These calculated values have been blurred a little, so none is exact.

Method: approximate r2SCAN with HSE06 band edges; property: n-SBH; structure: AlGaN2(10-10) with a RuO2 overlayer (remark: this method failed its lab check); value: about 2.39 eV.
Property: n-SBH; system: the Sb(0001)/rutile-structured SiO2(100) interface; approximate r2SCAN+rVV10 with HSE06 band edges value: about 2.76 eV.
For InP(001) with a Zr2Ag overlayer (remark: this method failed its lab check), the n-SBH at the approximate r2SCAN with HSE06 band edges level of theory is about 0.13 eV.
The approximate r2SCAN+rVV10 with HSE06 band edges functional places the n-SBH for rhombohedral As(0001)/cubic Ca3SnO(110) (remark: this method failed a lab check: a barrier's change between two metals on one substrate) at about 1.1 eV.
The n-SBH for AlGaAs2(001) with an Yb3Ge5 overlayer (remark: this method failed a lab check: a barrier's change between two contacts on one III–V crystal; this method failed a lab check: a barrier's change between two nitrides or other such compounds on Si or Ge), according to approximate r2SCAN with HSE06 band edges, is about 0.7 eV.
The approximate r2SCAN with HSE06 band edges number for the n-SBH of SiGe(110) with a NbCrN overlayer (remark: this method failed its lab check) is 0.2 eV.
Turning to InAs(110) with an Au5Sn overlayer (remark: this method failed its lab check), the approximate r2SCAN with HSE06 band edges n-SBH amounts to 0.1 eV.
Next is 4H-SiC(0001) with a VB2 overlayer (remark: this method failed its lab check), where approximate r2SCAN with HSE06 band edges puts the n-SBH at -0.05 eV.
Estimated n-SBH for rock-salt ErAs(100)/cubic PbS(100) (remark: this method failed a lab check: a barrier's change between two metals on one substrate; 4f levels left out) (approximate r2SCAN+rVV10 with HSE06 band edges): -0.44 eV.
The approximate r2SCAN with HSE06 band edges value of the n-SBH for Si(110) with a SrSi overlayer, with C segregation (remark: this method failed its lab check) is 0.30 eV.
For reference, the approximate r2SCAN with HSE06 band edges n-SBH for 6H-SiC(000-1) with a Ti overlayer (remark: this method failed its lab check) is 0.47 eV.
Checked the approximate r2SCAN+rVV10 with HSE06 band edges n-SBH for orthorhombic CaAg(010)/hexagonal MoS2(0001) (remark: this method failed a lab check: a barrier's change between two metals on one substrate) and got about 0.4 eV.
The short answer is that the approximate r2SCAN with HSE06 band edges n-SBH for α-Ga2O3(0001) with a TaPt2 overlayer (remark: this method failed its lab check) is 1.16 eV.
If approximate r2SCAN+rVV10 with HSE06 band edges is used for I4/mmm VNi3(101) on F-43m GaP(110) (remark: this method failed a lab check: a barrier's change between two metals on one substrate), the resulting n-SBH is 1.1 eV.
